Values estimated by a neural network for materials that may not exist (not first-principles results).

ML-r2SCAN+rVV10 with HSE06 band edges predicts that Rh(001) on LaOBr(001) (matlockite structure) has a Schottky barrier to the conduction band of 1.69 eV.

ML-r2SCAN+rVV10 with HSE06 band edges predicts that HfO2(−111) (baddeleyite structure) covered by Pd(111) has a Schottky barrier to the conduction band of 2.62 eV.

ML-r2SCAN+rVV10 with HSE06 band edges predicts that HfGeO4(001) (scheelite type) covered by RuAl(110) has a Schottky barrier to the conduction band of 2.03 eV.

ML-r2SCAN+rVV10 with HSE06 band edges gives BeO(11−20) (wurtzite type) covered by Fe(110) a Schottky barrier to the conduction band of 4.96 eV.

ML-r2SCAN+rVV10 with HSE06 band edges predicts that Na2O(110) (antifluorite type) covered by Li(110) has a Schottky barrier to the conduction band of 0.14 eV.

ML-r2SCAN+rVV10 with HSE06 band edges gives SrO-terminated SrTiO3(001) (cubic perovskite type) covered by Co(0001) a Schottky barrier to the conduction band of 0.73 eV.

ML-r2SCAN+rVV10 with HSE06 band edges gives Hf-terminated SrHfO3(101) (orthorhombic perovskite type) covered by Sb(0001) a Schottky barrier to the conduction band of 3.44 eV.

ML-r2SCAN+rVV10 with HSE06 band edges gives NaTaO3(001) (orthorhombic perovskite type) covered by Ir(111) a Schottky barrier to the conduction band of 0.77 eV.

ML-r2SCAN+rVV10 with HSE06 band edges gives ZrO2(−111) (baddeleyite structure) covered by CuAu(101) a Schottky barrier to the conduction band of 1.72 eV.

ML-r2SCAN+rVV10 with HSE06 band edges predicts that Nb(110) on YPO4(100) (zircon structure) has a Schottky barrier to the conduction band of 3.07 eV.

ML-r2SCAN+rVV10 with HSE06 band edges predicts that Ir(001) on YAlO3(010) (orthorhombic perovskite structure) has a Schottky barrier to the conduction band of 4.30 eV.

ML-r2SCAN+rVV10 with HSE06 band edges gives Zn(0001) on ThO2(110) (fluorite structure) a Schottky barrier to the conduction band of 2.75 eV.

ML-r2SCAN+rVV10 with HSE06 band edges predicts that KTaO3(110) (cubic perovskite type) covered by Zn(0001) has a Schottky barrier to the conduction band of -0.46 eV.

ML-r2SCAN+rVV10 with HSE06 band edges predicts that MgO(001) (rock salt type) covered by Ta(110) has a Schottky barrier to the conduction band of 2.67 eV.

ML-r2SCAN+rVV10 with HSE06 band edges gives TiO2(001) (brookite structure) covered by Pd(001) a Schottky barrier to the conduction band of 1.03 eV.

ML-r2SCAN+rVV10 with HSE06 band edges gives CuPd(110) on LaAlO3(10−10) (rhombohedral perovskite structure) a Schottky barrier to the conduction band of 2.28 eV.

ML-r2SCAN+rVV10 with HSE06 band edges predicts that MoO3(100) (molybdite type) covered by Ba(110) has a Schottky barrier to the conduction band of 0.31 eV.

ML-r2SCAN+rVV10 with HSE06 band edges predicts that Y2SiO5(−111) (X2 oxyorthosilicate type) covered by Al3Sc(111) has a Schottky barrier to the conduction band of 2.32 eV.

ML-r2SCAN+rVV10 with HSE06 band edges predicts that ZrO2(100) (polar orthorhombic hafnia structure) covered by Al(001) has a Schottky barrier to the conduction band of 1.05 eV.

ML-r2SCAN+rVV10 with HSE06 band edges gives Ta2O5(100) (B-type pentoxide type) covered by Ta(110) a Schottky barrier to the conduction band of 0.91 eV.

ML-r2SCAN+rVV10 with HSE06 band edges predicts that HfO2(100) (polar orthorhombic hafnia structure) covered by Pt3Sn(111) has a Schottky barrier to the conduction band of 2.35 eV.

ML-r2SCAN+rVV10 with HSE06 band edges predicts that LaInO3(100) (orthorhombic perovskite type) covered by TiN(001) has a Schottky barrier to the conduction band of 0.78 eV.

ML-r2SCAN+rVV10 with HSE06 band edges predicts that LaAlO3(11−20) (rhombohedral perovskite type) covered by Ir(001) has a Schottky barrier to the conduction band of 2.15 eV.

ML-r2SCAN+rVV10 with HSE06 band edges gives TeO2(100) (paratellurite type) covered by Tl(0001) a Schottky barrier to the conduction band of 1.50 eV.